Estimated by a model fitted to DFT

| formula | symmetry | system | method | remark | result |
|---|---|---|---|---|---|
| α-quartz SiO2 | - | Fe in place of one Si atom next to a vacancy on the Si site | surrogate HSE06 | shallow levels aren't counted | +2/+1 thermodynamic level (from VBM) 0.29 eV |
| α-quartz GeO2 | - | vacancy on the O sublattice and C occupying one O site side by side | estimated HSE06 | shallow levels aren't counted | energy of the 0/-1 transition above the valence band top 4.35 eV |
| HfO2 | Pca21 | nearest-neighbour configuration of a single Hf vacancy and the Y-on-Hf substitution | surrogate HSE06 | shallow levels aren't counted | thermodynamic -1/-2 level above the valence band 1.89 eV |
| 4H-SiC | - | substitutional Au on the C sublattice paired with a C_i interstitial | ML-predicted HSE06 | shallow levels aren't counted | E(-1/-2) − E_VBM 2.91 eV |
| Hf0.5Zr0.5O2 in hafnia's polar orthorhombic form, with Hf and Zr in alternate (001) planes | - | Ag_Hf-Si_Zr pair | ML-predicted HSE06 | shallow levels aren't counted | (-3/-5) level measured from the valence band maximum 5.56 eV |
| tungstenite (WS2) | P63/mmc | Ag_W-Na_i pair | ML-HSE06 | shallow levels aren't counted | location of ε(-1/-2) above the valence band edge 0.85 eV |
| wurtzite AlN | - | Nb on the Al sublattice in the first coordination shell of Ti on the Al sublattice | estimated HSE06 | shallow levels aren't counted | ε(+2/+1) above the valence band maximum 2.79 eV |
| MgO | Fm-3m | Lu occupying one Mg site with Ti substituting for Mg as its nearest neighbour | estimated HSE06 | shallow levels aren't counted | E(+2/+1) − E_VBM 4.36 eV |
| diamond (C) | - | substitutional phosphorus on the carbon sublattice next to zinc replacing a carbon atom | surrogate HSE06 | shallow levels aren't counted | transition level above valence band (0/-1) 2.31 eV |
| monoclinic ZrO2 | - | Li on Zr's site next to Si on Zr's site | ML-HSE06 | shallow levels aren't counted | (-1/-3) level measured from the valence band maximum 1.83 eV |
| wurtzite GaN | P63mc | Na substituting for Ga in the first coordination shell of As occupying one N site | ML-HSE06 | shallow levels aren't counted | thermodynamic +3/+2 level above the valence band 0.15 eV |
| θ-Al2O3 | - | Lu on Al's site next to interstitial Co | ML-estimated HSE06 | shallow levels aren't counted | 0/-1 level relative to the VBM 5.97 eV |
| zircon (ZrSiO4) | - | Mg at a site normally held by Si in the first coordination shell of Ca occupying one Si site | surrogate HSE06 | shallow levels aren't counted | ε(-2/-3) − E_V 2.73 eV |
| bulk hexagonal BN | - | W replacing a B atom beside substitutional Mg on the B sublattice | ML-estimated HSE06 | shallow levels aren't counted | transition level above valence band (+1/0) 2.47 eV |
| InGaZnO4 | P2/m | Zn_In-Cr_i pair, an ordered alloy | surrogate HSE06 | shallow levels aren't counted | transition level for +2/+1 relative to the VBM 1.83 eV |
| rutile TiO2 | - | F on O's site next to interstitial Fe | estimated HSE06 | shallow levels aren't counted | transition level above valence band (+1/0) 3.17 eV |